Machine-learning estimates, not calculations

## α-quartz SiO2, extra F atom between lattice sites and substitutional Re on the Si site side by side
ML-HSE06 results
binding energy (positive if they attract) (Re_Si(-1) + F_i(-1) → Re_Si–F_i(-2)): -0.24 eV

## HfO2 in Pca21, Br_O substitution paired with Se at an O site
surrogate HSE06 results
fixed-charge binding energy for Br_O(+1) + Se_O(+4) → Br_O–Se_O(+5): 0.07 eV

## monoclinic ZrO2, complex of B occupying one Zr site and Cd at a site normally held by Zr at nearest-neighbour separation
estimated HSE06 results
complex binding energy with E_F at the host's own trapped hole's level: 0.88 eV

## ZB GaAs, Ti_Ga-W_Ga complex
ML-HSE06 results
energy released by the reaction Ti_Ga(0) + W_Ga(-1) → Ti_Ga–W_Ga(-1): 0.24 eV

## hexagonal BN, C in place of one N atom next to a Cl interstitial
ML-estimated HSE06 results
binding energy for E_F pinned at the valence band's top: 1.19 eV

## zinc-blende AlAs, substitutional Ba on the Al sublattice next to an O atom occupying an As site
estimated HSE06 results
stabilization energy of the pair in Ba_Al(-1) + O_As(+1) → Ba_Al–O_As(0): 2.05 eV

## wurtzite GaN, Li interstitial and Hf substituting for Ga side by side
ML-estimated HSE06 results
binding energy (positive if they attract) (Fermi level at the valence band's top): -0.39 eV

## diamond-cubic Ge in Fd-3m, single Cl atom replacing Ge directly beside Al occupying one Ge site
ML-estimated HSE06 results
binding energy (positive if they attract) (Al_Ge(-1) + Cl_Ge(+2) → Al_Ge–Cl_Ge(+1)): 1.35 eV

## sphalerite ZnTe, F interstitial next to Cl at a site normally held by Te
ML-HSE06 results
complex binding energy for total charge 0: 0.8 eV

## anatase TiO2, Na substituting for Ti beside a C atom occupying a Ti site
ML-estimated HSE06 results
complex binding energy for total charge 0: 1.33 eV

## 4H-SiC, Na at an interstitial site directly beside substitutional N on the C site
surrogate HSE06 results
binding energy when E_F lies at the valence band's top: -0.52 eV

## rutile GeO2, one Zr atom in place of a host Ge atom in the first coordination shell of interstitial H
estimated HSE06 results
binding energy with the Fermi level at mid-gap: 0.14 eV